KLiSi10O21 (space group P2/c)
functional: ML-r2SCAN
electron density of states mass: 0.57 m_e